Surrogate-model predictions for materials that may not exist (not calculations):

Compound  Symmetry  Method  Remark  Result
MnGeO₄  I4̄m2, #119  ML-r2SCAN+U  without LO-TO splitting  ω_max(Γ) 803 cm^-1
HfNiPdIn  F-43m  ML-DFT (r2SCAN)  -  K0 161 GPa